crystal	symmetry	case	functional	remark	result
glassy (HfO2)0.52(SrO)0.324(In2O3)0.156	-	-	ML-r2SCAN+rVV10	a learned potential made the glass	per-atom formation energy -3.11 eV/atom
glassy (MgO)0.508(ZnO)0.243(Ga2O3)0.105(SiO2)0.144	-	-	ML-r2SCAN meta-GGA	a learned potential made the glass	static relative permittivity εr 10.0
Pb8Te3	R-3m, No. 166	V(Pb)^0, Pb-rich	ML-r2SCAN+rVV10	-	defect formation enthalpy ΔHf 0.42 eV
Rh5Lu3O12	Ia-3d, No. 230	-	ML-r2SCAN, averaged at 300 K, over all directions	-	average effective mass of holes 4.9 m₀
SnMg2Ge2	P4/mbm, No. 127	-	ML-r2SCAN meta-GGA	-	ρ(300 K) 28.7 micro-ohm cm
1L-BiOI contacted by In(001)	-	-	ML-r2SCAN+rVV10 with HSE06 band edges	this method failed a lab check	Schottky barrier to the conduction band -0.42 eV
ZrS2O6	R-3, No. 148	-	ML-r2SCAN+rVV10	-	shear elastic modulus 15.4 GPa
HfZr6Ti2Pb9O36	Pc	(010) surface	ML-r2SCAN+rVV10	-	surface energy γ 1.22 J/m²
Sn3PtSe4S4	P-3m1, No. 164	-	ML-r2SCAN+rVV10	-	conduction-band effective mass 0.44 m₀
Ni5Cu3La4	P-6m2, No. 187	-	ML-r2SCAN meta-GGA	-	bulk elastic modulus 84 GPa
NbNiAg2	Pmmn	-	ML-r2SCAN meta-GGA	-	enthalpy of formation 0.06 eV/atom
Ti2Th2C3	C2/m, No. 12	(3 1 -1) face	ML-r2SCAN meta-GGA	-	WF 2.90 eV
GaAlLu2O6	P-6, No. 174	S(O), in the growth limit that most favours this defect	ML-r2SCAN with HSE06 band edges	further charges may be stable	E_form (EF at midgap) 2.76 eV
glassy Ga5Si8Sb45Se42 (at.%)	-	-	ML-r2SCAN+D3	a learned potential made the glass	ΔE_form -0.16 eV/atom
xenotime TbPO4	-	Cl(O)	ML-DD-RSH-CAM	further charges may be stable; 4f levels left out	donor level (+1/0) above Ev 6.23 eV
1L-PtSe2 contacted by Pd(110)	-	-	ML-r2SCAN+rVV10 with HSE06 band edges	this method failed a lab check	Schottky barrier to the conduction band 1.11 eV
FrCsSi3SnAs6	C2/m, No. 12	-	ML-r2SCAN meta-GGA	-	bulk elastic modulus 26.1 GPa
LuMg2LiSe4	Pmn21, No. 31	carriers: holes	ML-HSE06 with spin-orbit coupling where it matters, averaged at 300 K, over all directions	-	average hole effective mass (HSE06) 1.15 m₀
V(110) coating on Mg-ended cubic perovskite-type KMgF3(001)	-	-	ML-r2SCAN+rVV10	this method failed a lab check	reversible work per unit area to separate the interface into two free surfaces 0.64 J/m²
ZrRh3(110) (Pm-3m)/K2Te(111) (Fm-3m) contact	-	-	ML-r2SCAN+rVV10 with HSE06 band edges	this method failed a lab check	Schottky barrier to the conduction band 0.33 eV
glassy Sb61Te39 (at.%)	-	-	ML-r2SCAN+rVV10	a learned potential made the glass	ρ 6.03 g/cc
Pt(001) coating on CrB-type NbB(111)	-	-	ML-r2SCAN+rVV10	this method failed a lab check	reversible work per unit area to separate the interface into two free surfaces 5.07 J/m²
MnMoMg4	P4/mmm, No. 123	(1 1 0) face	ML-r2SCAN meta-GGA	-	meta-GGA (r2SCAN) adsorption energy for *H -0.55 eV
glassy (Ta2O5)0.37(SrO)0.507(SiO2)0.123	-	-	ML-r2SCAN meta-GGA	a learned potential made the glass	estimated gap with tail states 3.96 eV